# Machine-learning estimates for real and hypothetical materials (not simulated directly)

ML-r2SCAN meta-GGA run on rhombohedral Ba5CaGa7PRu2 (space group R-3m, #166) finished: predicted bandgap = 0.00 eV
ML-r2SCAN meta-GGA run on TaCo47Zn16 (space group Fmm2) finished: predicted bandgap = 0.00 eV
ML-r2SCAN meta-GGA run on tetragonal RbCu2InS4 (space group I-4, #82) finished: predicted bandgap = 0.00 eV
ML-r2SCAN+rVV10 run on Nb6Si4Te8IrO3 (space group P-1) finished: predicted bandgap = 0.00 eV
ML-r2SCAN meta-GGA run on orthorhombic Os2Ir5Al8 (space group Cmmm, #65) finished: predicted bandgap = 0.00 eV
ML-r2SCAN+U run on CdMoBr6 (space group C2/m) finished: predicted bandgap = 0.57 eV
ML-r2SCAN meta-GGA run on Ruddlesden–Popper Sr3Sn2O7 (space group Cmc2_1, #36) finished: predicted bandgap = 3.21 eV
ML-r2SCAN meta-GGA run on Rb3AuO (space group Pm-3m) finished: predicted bandgap = 0.36 eV
ML-r2SCAN+rVV10 run on hexagonal Rb2Sc6S9 (space group P-62m, #189) finished: predicted bandgap = 0.00 eV
ML-r2SCAN meta-GGA run on monoclinic MgGa2O2 (space group Cm, #8) finished: predicted bandgap = 0.00 eV
ML-r2SCAN meta-GGA run on monoclinic Pa2CoGe2 (space group C2/m, #12) finished: predicted bandgap = 0.00 eV
ML-r2SCAN meta-GGA run on orthorhombic Al2Se2Te (space group Imm2, #44) finished: predicted bandgap = 2.04 eV